- ScNi2Ga on 6H-SiC(0001): ML-DFT-r2SCAN interface energy 1.16 J/m²
- Nb3Ga2 on GaAs(001): ML-DFT-r2SCAN interface energy 0.91 J/m²
- TiAl2/Si(110) contact: ML-DFT-r2SCAN interface energy 0.88 J/m²
- Gd3Si5 on BeTe(001): ML-DFT-r2SCAN interface energy -0.08 J/m²